Mg10SiAsPd5Au5 (space group Imm2); ML-DFT (r2SCAN); unscreened Drude plasma energy: 4.75 eV
ScFe<sub>4</sub>ZnZr<sub>2</sub> (space group No. 123); ML-DFT (r2SCAN); unscreened Drude plasma energy: 3.46 eV
HfIrAl (space group No. 189); ML-DFT (r2SCAN); unscreened Drude plasma energy: 3.47 eV
TaPt<sub>9</sub>Ti<sub>2</sub> (space group No. 60); ML-DFT (r2SCAN); unscreened Drude plasma energy: 2.40 eV
Ta<sub>7</sub>Sn<sub>5</sub> (space group No. 71); ML-DFT (r2SCAN); unscreened Drude plasma energy: 2.56 eV
Zn<sub>2</sub>RhTe<sub>6</sub> (space group No. 162); ML-r2SCAN+rVV10; unscreened Drude plasma energy: 3.77 eV
Mn<sub>2</sub>CoPdN (space group No. 123); ML-DFT (r2SCAN); unscreened Drude plasma energy: 3.17 eV
Nb<sub>3</sub>Co<sub>2</sub> (space group No. 139); ML-DFT (r2SCAN); unscreened Drude plasma energy: 4.55 eV
Ca2Cu4AuGa3 (space group P-4m2); ML-DFT (r2SCAN); unscreened Drude plasma energy: 5.82 eV
La<sub>5</sub>Ga<sub>2</sub>Rh<sub>5</sub> (space group No. 44); ML-DFT (r2SCAN); unscreened Drude plasma energy: 2.65 eV
Lu<sub>4</sub>Ti<sub>2</sub>Zn<sub>2</sub>Si<sub>4</sub>B (space group No. 164); ML-DFT (r2SCAN); unscreened Drude plasma energy: 2.45 eV
Mg<sub>14</sub>GaAl (space group No. 38); ML-DFT (r2SCAN); unscreened Drude plasma energy: 6.10 eV
YInZn2 (space group Cmcm); ML-DFT (r2SCAN); unscreened Drude plasma energy: 4.51 eV
TiMnIr<sub>2</sub> (space group No. 63); ML-DFT (r2SCAN); unscreened Drude plasma energy: 3.19 eV
Sm<sub>3</sub>ZnP<sub>2</sub>C<sub>6</sub> (space group No. 164); ML-DFT (r2SCAN); unscreened Drude plasma energy: 3.39 eV
TaRuGe (space group No. 46); ML-DFT (r2SCAN); unscreened Drude plasma energy: 1.95 eV
Rh2Ni9Zn (space group P4/mmm); ML-DFT (r2SCAN); unscreened Drude plasma energy: 5.22 eV
RuMg<sub>5</sub>Pt<sub>4</sub> (space group No. 123); ML-DFT (r2SCAN); unscreened Drude plasma energy: 5.55 eV
TaNbSr<sub>2</sub>Sb<sub>2</sub> (space group No. 99); ML-DFT (r2SCAN); unscreened Drude plasma energy: 2.62 eV
Nb<sub>4</sub>Cr<sub>12</sub>Ga<sub>8</sub>Ge<sub>7</sub>Au (space group No. 166); ML-DFT (r2SCAN); unscreened Drude plasma energy: 1.95 eV
Ta<sub>4</sub>InGa<sub>12</sub> (space group No. 229); ML-DFT (r2SCAN); unscreened Drude plasma energy: 3.55 eV
AcFe<sub>3</sub> (space group No. 11); ML-DFT (r2SCAN); unscreened Drude plasma energy: 2.55 eV
Sr<sub>3</sub>Cu<sub>2</sub>Ga<sub>9</sub> (space group No. 10); ML-DFT (r2SCAN); unscreened Drude plasma energy: 4.09 eV
Ba<sub>2</sub>NbO<sub>4</sub> (space group No. 139); ML-r2SCAN+rVV10; unscreened Drude plasma energy: 2.83 eV
Y<sub>2</sub>TcPtSi<sub>4</sub> (space group No. 97); ML-DFT (r2SCAN); unscreened Drude plasma energy: 2.63 eV
Ni3Ru (space group I4/mmm); ML-DFT (r2SCAN); unscreened Drude plasma energy: 4.98 eV
Th<sub>2</sub>Ti<sub>6</sub>Si<sub>7</sub>Ge<sub>7</sub> (space group No. 24); ML-DFT (r2SCAN); unscreened Drude plasma energy: 3.49 eV
Ca<sub>3</sub>NiHf<sub>3</sub> (space group No. 12); ML-DFT (r2SCAN); unscreened Drude plasma energy: 2.24 eV
Y<sub>2</sub>Ni<sub>2</sub>Ga<sub>3</sub> (space group No. 12); ML-DFT (r2SCAN); unscreened Drude plasma energy: 3.95 eV
AlRh<sub>2</sub>ZnSi (space group No. 129); ML-DFT (r2SCAN); unscreened Drude plasma energy: 5.34 eV
Ga<sub>8</sub>CoZn<sub>3</sub> (space group No. 123); ML-DFT (r2SCAN); unscreened Drude plasma energy: 6.28 eV
Y<sub>2</sub>GaSi (space group No. 38); ML-DFT (r2SCAN); unscreened Drude plasma energy: 3.22 eV